formula; space group; case; functional; remark; result
Ba3SeO5Cl2; Cmcm; -; ML-HSE06; -; linear birefringence 0.024
In5TaIr2; P-4m2; -; ML-r²SCAN; -; single-crystal elastic constant C12 79 GPa
langbeinite-type K2Zn2Be3F12; -; -; ML-r²SCAN; -; atomization energy per atom with SOC 4.58 eV per atom
Ra20Te6Se9S5; R-3m; at 300 K; ML-r²SCAN+rVV10; -; median relaxation time of heat-carrying phonons 18.8 ps
Er4VCr6Si11; P4/mnc; -; ML-r²SCAN; -; real part of the dielectric function at 633 nm 6.9
GeVS4; Cmc21; -; ML-r²SCAN+rVV10; -; energy separation to the next valence band of the same spin 0.053 eV
Zr5PdIn4; P4/mmm; -; ML-r²SCAN; -; ρ × λ (best axis) 11.5 ×10⁻¹⁶ Ω m²
Ca5Al2P6; Pbam; O on P's site, in the growth that favours it most; ML-r²SCAN with HSE06 band edges; further charges may be stable; formation energy (charge -1, Fermi level at VBM) 2.75 eV